About these data: all values are estimated by a machine-learned model of the named method and are neither calculated nor measured. Some random noise has been added.

In the case of Sc2Pt on Si(110) with Sb on a host lattice site at the interface (remark: an idealized interface), the minimum segregation energy (interface minus semiconductor interior, at the most favourable site) from surrogate r2SCAN is -1.0 eV.
Surrogate HSE06 puts the defect-defect binding energy for HfSiO4 (I41/amd) containing the Mn_i defect and Zn occupying one Si site as nearest neighbours (remark: all defects neutral) at 6.5 eV.
We consider a monovacancy with three B substituted in its first shell in germanium, for which the surrogate HSE06 full dissociation energy (cost of separating the cluster into a vacancy and individual dopants, all neutral) is 0.47 eV.
According to surrogate HSE06, the complex binding energy (sum of the two neutral formation energies minus that of the neutral pair) for one Sb atom in place of a host O atom directly beside Sb at a site normally held by O in MgO equals 2.48 eV.
Method: surrogate HSE06; property: pair dissociation energy (energy needed to split the neutral pair into isolated neutral defects); structure: one Cl atom adsorbed on the sheet with substitutional As on the Se site as its nearest neighbour in monolayer WSe2; value: 1.7 eV.
Surrogate r2SCAN | the Ti2Cu3/Si(001) interface with one Ru atom in an interstitial position (remark: an idealized interface) | dopant segregation energy (positive if the dopant prefers the semiconductor interior to every interface site) | -2.61 eV
Next is a layer of TiN(001) on a substrate of Mo-ended CuAl2-type Mo2B(001) with 1/2 ML of S sandwiched between them (remark: not checked against measurements), where surrogate r2SCAN puts the work of separation at 0.89 J/m².
This section concerns an interface holding Cl impurities at 4.5e14 cm⁻² between Sc(0001) and Ta-ended CuAl2-type Ta2B(001) (remark: this method has passed no lab check, and failed one on pairs that react), whose relaxed separation energy per unit area in surrogate r2SCAN+rVV10 is 1.5 J/m2.
What does surrogate HSE06 give for the interstitial binding energy (relative to the existing neutral cluster and a distant neutral interstitial, positive if bound) of the Mg3V complex in germanium after capturing one Pt atom in an interstitial position? 2.7 eV.
For a system consisting of the Be_Si substitutional defect at the interface of Si(111) with an overlayer of Pb (remark: an idealized interface), the surrogate r2SCAN segregation energy is -0.95 eV.
Note that the surrogate r2SCAN+rVV10 work of separation for the Sn(100)/HfO2(001) (baddeleyite structure) boundary decorated with Zr at a dose of 9.5e14 cm^-2 (remark: this method failed a lab check: a work of adhesion's change between two substrates) is 2.2 J/m2.
Our surrogate r2SCAN estimate of the bulk-to-interface transfer energy (dopant energy at the best interface site minus that in the semiconductor) for Ta (bcc) on Si(110) with an extra Pd atom between lattice sites at the interface (remark: an idealized interface) is -2.43 eV.
According to surrogate HSE06, the binding energy (drop in energy from two distant neutral defects to one neutral pair) for Fe on the Ge sublattice paired with substitutional Sn on the Si site at nearest-neighbour distance in SiGe, ordered as zinc blende (the real alloy is random) equals 0.6 eV.
In this work, the interface segregation energy (referenced to the dopant inside the semiconductor, negative if the best interface site attracts it) for a single Al interstitial at an interface site in the ErAs/Si(001) stack (remark: an idealized interface) at the surrogate r2SCAN level is -3.4 eV.
